Neural-network predictions for real and hypothetical materials (not simulated directly).

Calculations on amorphous As₁₇In₁₉Sb₂₆Se₃₈ with ML-r2SCAN (remark: a learned potential made the glass) yield a dielectric constant κ (static) of 29.6.
With ML-r2SCAN, we obtain for amorphous Sr₀.₆₃Ti₀.₃₇O₁.₃₇ (remark: a learned potential made the glass) a dielectric constant κ (static) of 14.5.
Calculations on amorphous La₀.₅₄Hf₀.₂₉Pb₀.₁₇O₁.₅₆ with ML-r2SCAN (remark: a learned potential made the glass) yield a dielectric constant κ (static) of 23.7.
Calculations on amorphous Si₀.₆₂Mg₀.₃₈OxNy (N/(N+O) = 0.22) with ML-r2SCAN (remark: a learned potential made the glass) yield a dielectric constant κ (static) of 7.42.
With ML-r2SCAN, we obtain for amorphous Sn₀.₇₁In₀.₁₇Zn₀.₁₂O₁.₇₉₅ (remark: a learned potential made the glass) a dielectric constant κ (static) of 14.9.
With ML-r2SCAN, we obtain for amorphous Nb78Y22 oxide (remark: a learned potential made the glass) a dielectric constant κ (static) of 22.1.
With ML-r2SCAN, we obtain for amorphous Zr₀.₉₄Al₀.₀₆OxNy (N/(N+O) = 0.3) (remark: a learned potential made the glass) a dielectric constant κ (static) of 26.9.
With ML-r2SCAN, we obtain for amorphous Zn51S37Zr12 oxide (remark: a learned potential made the glass) a dielectric constant κ (static) of 9.9.
With ML-r2SCAN, we obtain for amorphous S₁₅Se₁₆Te₄₇Zn₂₂ (remark: a learned potential made the glass) a dielectric constant κ (static) of 22.2.
Calculations on amorphous Te54Si21Ti19Al6 oxide with ML-r2SCAN (remark: a learned potential made the glass) yield a dielectric constant κ (static) of 15.3.
With ML-r2SCAN, we obtain for amorphous Ge₁₄Lu₁₄S₇₂ (remark: a learned potential made the glass) a dielectric constant κ (static) of 8.4.
Calculations on melt-quenched amorphous Ta₂₇.₁La₂O₇₀.₈ with ML-r2SCAN (remark: a learned potential made the glass) yield a dielectric constant κ (static) of 19.4.
With ML-r2SCAN, we obtain for amorphous Ti50Cu34Y16 oxide (remark: a learned potential made the glass) a dielectric constant κ (static) of 23.9.
Calculations on amorphous In₉Te₉₁ with ML-r2SCAN (remark: a learned potential made the glass) yield a dielectric constant κ (static) of 38.5.
Calculations on amorphous W22Si32Te34S12 with ML-r2SCAN (remark: a learned potential made the glass) yield a dielectric constant κ (static) of 13.5.
Calculations on amorphous Zr98Sr2 oxide with ML-r2SCAN (remark: a learned potential made the glass) yield a dielectric constant κ (static) of 24.0.